A fitted model's guesses for possibly hypothetical materials (not first-principles results):

ML-r2SCAN meta-GGA predicts that the SrGe–N-terminated diamond(001) interface has an interface energy of 2.37 J/m².
ML-r2SCAN meta-GGA gives the CaAu5–Ga2AsSb(001) interface an interface energy of 0.12 J/m².